Surrogate-model predictions for materials that may not exist

Crystal & Space group & Theory & Result \\
\hline
CoTmAlO4 & P4122 & ML-HSE06 & electronic dielectric constant 3.66 \\
LaB3O6 & C2/m & ML-HSE06, on the structure from r2SCAN & electronic dielectric constant 2.92 \\
As₄Ca₂O₂₁Ta₂Zr₄ & I222 & ML-HSE06 & electronic dielectric constant 4.05 \\
InTaS4 & P2/c & ML-r2SCAN & ion-clamped dielectric constant (r²SCAN) 9.3 \\
MnS₃Sb & C2/m & ML-PBEsol+U & electronic dielectric constant 11.3 \\
FeLuO₃ & P1̄ & ML-HSE06 & electronic dielectric constant 4.59 \\
Ni₆O₈V & I4/mmm & ML-HSE06 & electronic dielectric constant 5.03 \\
Ca₆SSe₅ & C2/m & ML-HSE06 & electronic dielectric constant 4.89 \\
AgBSe₃Zn & Cm & ML-r2SCAN and r2SCAN+rVV10 & electronic dielectric constant 7.07 \\
Rb₂S₆SnY₂ & C2/m & ML-HSE06 & electronic dielectric constant 4.50 \\
BiYO3 & Pna21 & ML-r2SCAN & ion-clamped dielectric constant (r²SCAN) 4.81 \\
ScGaAs2 & Pmc21 & ML-r2SCAN & electronic dielectric constant 10.6 \\